Machine-learning estimates, not calculations

estimated r2SCAN+rVV10 predicts that Fm-3m Ag(111) on Pm-3m TiIr3(110) has an interface separation energy of 2.9 J m-2.
estimated r2SCAN+rVV10 gives Cr5B3(101) on a Rh(110) substrate an interface separation energy of 5.66 J m-2.